Estimated by a model fitted to DFT

trigonal TiTe₂ (0001) on top of rhombohedral Al₆Ge₅ (112̄0) was studied in ML-estimated r²SCAN+rVV10 (remark: this method failed a lab check: work of separation), where its work of separation W_sep equals 0.72 J/m².
Within ML-estimated r²SCAN+rVV10, cubic LaMg (100) on top of hexagonal TaS₂ (0001) is found to have a work of separation W_sep of 2.62 J/m².
Within ML-estimated r²SCAN+rVV10, rock-salt ThSe (100) on top of cubic TmAu (111) is found to have a work of separation W_sep of 1.63 J/m².
monoclinic Nb₆C₅ (111̄) on top of hexagonal NbN (101̄2) was studied in ML-estimated r²SCAN+rVV10, where its work of separation W_sep equals 3.73 J/m².
Cmcm HfSi2(021) on Pnma MoO3(100) was studied in ML-estimated r²SCAN+rVV10 (remark: this method failed a lab check: work of separation), where its work of separation W_sep equals 1.87 J/m².
Within ML-estimated r²SCAN+rVV10, β-Mo₂N (101) on top of rhombohedral RbNdSe₂ (101̄4) (remark: this method failed a lab check: work of separation) is found to have a work of separation W_sep of 1.73 J/m².
Within ML-estimated r²SCAN+rVV10, cubic V₃Sb (100) on top of monoclinic TaAs₂ (201̄) is found to have a work of separation W_sep of 3.05 J/m².
an Ag (001)/B-terminated rhombohedral MoB2-type MoB₂ (0001) stack was studied in ML-estimated r²SCAN+rVV10 (remark: this method has passed no lab check, and failed one on pairs that react), where its work of separation W_sep equals 2.25 J/m².
Within ML-estimated r²SCAN+rVV10, cubic Mo₃Si (111) on top of rhombohedral BaSiF₆ (112̄0) (remark: this method failed a lab check: work of separation) is found to have a work of separation W_sep of 0.55 J/m².
Within ML-estimated r²SCAN+rVV10, a Hf (0001)/scheelite-type CaMoO₄ (112) stack (remark: this method failed a lab check: a work of adhesion's change between two substrates) is found to have a work of separation W_sep of 2.97 J/m².
Within ML-estimated r²SCAN+rVV10, Im-3m Mo(100) on I-4 Ni3P(110) is found to have a work of separation W_sep of 4.01 J/m².
Within ML-estimated r²SCAN+rVV10, P213 PtAl(110) on Pmmn Cu3Al(100) is found to have a work of separation W_sep of 3.05 J/m².